Rough figures, taken from calculations and perturbed at random

Q: What does approximate HSE06 give for a vacancy on the O site beside Lu at a Hf site in monoclinic HfO2?
A: The pair binding energy for a Fermi level at the host's own trapped hole's level is 0.21 eV.

Q: What does approximate HSE06 give for Cl at a C site next to Ti substituting for Si in 4H-SiC?
A: The location of ε(+3/+2) above the valence band edge is 1.96 eV.

Q: What does approximate HSE06 give for the Si_Al substitutional defect with Ge on the Al sublattice as its nearest neighbour in α-Al2O3?
A: The reaction energy gain for Ge_Al(+1) + Si_Al(+1) → Ge_Al–Si_Al(+2) is -0.72 eV.

Task: estimate the approximate HSE06 result for Y occupying one Hf site as a nearest neighbour of Mg at a site normally held by Hf in HfZrO4 (space group Pc) (an ordered alloy) (remark: Mg_Hf–Y_Hf can rearrange into a lower defect; the host may rearrange around Mg_Hf(0)).
Answer: binding energy (positive if they attract) (between neutral defects) 1.48 eV